| compound | symmetry | method | phonon-limited resistivity at 300 K [μΩ cm] |
|---|---|---|---|
| Zr₃Pd | Cmcm | ML-DFT-PBEsol | 94 |
| LaPtSn | P63/mmc | ML-PBEsol + SOC | 64 |
| Ga₂₁Sn₂B₆ | Fm3̄m | ML-DFT-PBEsol | 41.2 |
| La₂PtAl₃ | P6₃/mmc | ML-DFT-r2SCAN | 61 |
| GdNiSi₃ | Cmmm | ML-DFT-r2SCAN | 28.9 |
| Hf₃Zr₂Ni₂ | Cmmm | ML-DFT-r2SCAN | 67 |
| Y₆Hf₃Al₄In₃C₄ | P2₁/c | ML-DFT-PBEsol | 82 |
| Ga₄Be₃ | I4/mmm | ML-DFT-r2SCAN | 8.0 |
| CsPt₉CuSiAs₂ | Amm2 | ML-DFT-r2SCAN | 36.8 |
| Ta₂Ti₃Te₂C₂ | P6₃mc | ML-DFT-r2SCAN | 48 |
| SrGa₂ | Fd3̄m | ML-DFT-r2SCAN | 24.7 |
| Ga6Si2S | C2/m | ML-DFT-r2SCAN | 38.7 |
| LuScNi₂P₂ | P3m1 | ML-DFT-r2SCAN | 31.5 |
| Mg₄Sc₆Ga₂Sn₂Pd₉ | P2/m | ML-DFT-r2SCAN | 36.8 |
| Ac₁₄Y₂In₁₀Ge₁₇ | P3̄m1 | ML-DFT-r2SCAN | 88 |
| Sc3NiPt2In3 | P-62m | ML-PBEsol + SOC | 44.2 |
| Zr₆TiGaNi | P3̄ | ML-DFT-r2SCAN | 144 |
| Mg₂C | P3̄m1 | ML-DFT-PBEsol | 16.2 |
| CaCuIn | P-62m | ML-DFT-r2SCAN | 19.9 |
| BaMg₅Hg₂ | Imm2 | ML-PBEsol + SOC | 24.2 |
| As₄Sb₃S | Pm | ML-DFT-PBEsol | 52 |
| La₂YAl₆Cu₂Pd₅ | P1 | ML-DFT-r2SCAN | 36.9 |
| ScPt2Al2 | P-3m1 | ML-DFT-r2SCAN | 9.3 |
| MgTl | Pm3̄m | ML-DFT-r2SCAN | 9.0 |
| SrAu₁₁Ge | R3m | ML-DFT-PBEsol | 34.3 |
| Ba₂Hf₃Si₄Mo₁₀C₁₀ | P4̄2m | ML-DFT-r2SCAN | 64 |
| Sb6ZrO4 | Cmcm | ML-DFT-r2SCAN | 61 |
| D1a WNi₄ | - | ML-DFT-PBEsol | 26.4 |
| SrYPt₂ | Pmn2₁ | ML-DFT-r2SCAN | 18.7 |
| Cr₄Al₃ | P2₁/m | ML-DFT-PBEsol | 81 |
| Hf₂TiN₃ | P6₃/mmc | ML-DFT-r2SCAN | 58 |
| Y5Pb2 | Ibam | ML-DFT-r2SCAN | 125 |